Machine-learning estimates, not calculations

Interstitial vanadium diffusion in 3C-SiC (q = +1) was studied in ML-estimated DFT-HSE06, where its migration barrier equals 2.86 eV.